ML estimates for possibly hypothetical materials (not simulated directly):

Compound  Symmetry  System  Method  Remark  Result
GaSb/In0.0625Ga0.9375As0.125Sb0.875 heterostructure grown on Al0.5Ga0.5Sb(001)  -  -  ML-HSE06 + spin-orbit coupling  this method failed a lab check  electron barrier from the first layer into the second -0.20 eV
Ca11Pt4In9  Cmmm  neutral Ca vacancy, Ca-rich  ML-r²SCAN  -  formation energy 1.81 eV
Fe7Os (321) surface  Im-3m  -  ML-RPBE  -  adsorption energy of H by RPBE -0.59 eV
ordered Hg0.25Zn0.75Te  P-4m2  -  ML-G0W0 with spin-orbit coupling  -  estimated band gap 1.44 eV
Ba2LuFeO6 (111) surface  Fm-3m  -  ML-r2SCAN+U  -  surface energy 1.45 J/m2
Sr2Pd4ZnZr3  P-4m2  -  ML-r²SCAN  -  formation energy -0.53 eV/atom
ZnRhF5·2H2O  Imma  -  ML-r2SCAN+U  without LO-TO splitting  highest zone-center phonon 3681 cm-1
RbCr(SO4)2  P-3  -  ML-r2SCAN+U and HSE06  -  static dielectric constant 5.83
Pt(111)–single-layer ZrS3 interface  -  -  ML-r2SCAN+rVV10  -  unrelaxed work of separation 1.41 J/m²
SrPb2TeSe2  P-3m1  at a temperature of 300 K  ML-r2SCAN+rVV10  -  isotopically pure lattice thermal conductivity 1.16 W/(m K)
Ca2RhB  Cmmm  -  ML-r2SCAN+rVV10  -  estimated band gap 0.00 eV
Ba2VO4  P21/c  -  ML-r2SCAN+U  -  electron effective mass 7.0 m_e
germanium disulfide  P42/nmc  Br substitutional on S (Br_S)  ML-r2SCAN+rVV10 with HSE06 band edges  further charges may be stable  transition level above valence band (0/-1) 1.56 eV
film of P212121 BaGeO3(001) on R-3c Al2O3(0001)  -  -  ML-r2SCAN+rVV10 with HSE06 band edges  -  valence offset (film less substrate) -0.02 eV
Pt3Sn(111) on PbWO4(101) (scheelite structure)  -  -  ML-r2SCAN+rVV10 with HSE06 band edges  -  electron barrier 2.40 eV
Sr2CaPb3O9  C2/m  -  ML-DD-r2SCANH with spin-orbit coupling  -  estimated band gap 2.12 eV
amorphous Co0.44Fe0.23B0.33  -  -  ML-r²SCAN  a learned potential made the glass  density 7.67 g/cm³
Rh(100)–single-layer HfS2 interface  -  -  ML-r2SCAN+rVV10 with HSE06 band edges  this method failed a lab check  electron barrier 0.60 eV
amorphous Y55Nb45 oxide  -  -  ML-r2SCAN+rVV10  a learned potential made the glass  density 5.11 g/cm³
ZnLaO(PO4)  P-1  (01-1) surface, from the bulk band edges  ML-r²SCAN  -  ionization potential 7.04 eV
NiAl3SiN5  P42mc  temperature: 300  ML-r²SCAN  -  mean lattice thermal conductivity with one isotope of each element at 300 K by the Boltzmann equation in r2SCAN 58 W/(m K)
amorphous Al0.43Hf0.38Ca0.19O1.595  -  -  ML-r2SCAN+rVV10  a learned potential made the glass  Young's modulus 126 GPa
ScSiTe  P4/nmm  -  ML-optB86b-vdW  -  estimated band gap 0.00 eV
GaAs1−xSbx (x = 0.6875)/ZnxMg1−xSe (x = 0.9375) heterostructure grown on InP(001)  -  -  ML-HSE06 + spin-orbit coupling  this method failed a lab check  hole barrier from the first layer into the second 1.41 eV